Rough figures, taken from calculations and perturbed at random.

The value we adopt for the approximate r2SCAN meta-GGA ΔE relative to the closest pair (lowest found, q = +2, d = 3.61 Å) of C on B's site next to Si on B's site in BN (F-43m) is -0.34 eV.
[approximate r2SCAN meta-GGA] The ΔE relative to the closest pair (lowest found, q = 0, d = 4.55 Å) for La_{Zr}-F_{O} in zircon (ZrSiO4) is 0.2 eV.
The ΔE relative to the closest pair (lowest found, q = 0, d = 4.41 Å) for Ge on Ga's site next to N on O's site in beta-Ga2O3 (C2/m), according to approximate r2SCAN meta-GGA, is 0.5 eV.
For F_{O}-C_{Si} in low quartz (silicon(IV) oxide), the ΔE relative to the closest pair (lowest found, q = +1, d = 3.62 Å) expected from approximate r2SCAN meta-GGA is 1.89 eV.
Property: ΔE relative to the closest pair (lowest found, q = -1, d = 4.54 Å); system: Sn_{Hf}-Lu_{Hf} in monoclinic hafnium dioxide; approximate r2SCAN meta-GGA value: 0.01 eV.
This section concerns O_{N}-Be_{Ga} in GaN (gallium mononitride), whose ΔE relative to the closest pair (lowest found, q = 0, d = 3.74 Å) in approximate r2SCAN meta-GGA is 0.60 eV.
Using approximate r2SCAN meta-GGA, we find that the ΔE relative to the closest pair (lowest found, q = -2, d = 4.22 Å) for N_{O}-Al_{Hf} in o-hafnium dioxide (Pca21, #29) is -0.02 eV.
The table lists the approximate r2SCAN meta-GGA ΔE relative to the closest pair (lowest found, q = +1, d = 4.01 Å) for C_{Ge}-Bi_{Ge} in Ge (germanium) as about 0.02 eV.
For the ΔE relative to the closest pair (lowest found, q = +3, d = 4.22 Å) for V_{O}-Zr_{Y} in cubic yttrium(III) oxide (Ia-3, #206), the approximate r2SCAN meta-GGA value is -0.02 eV.
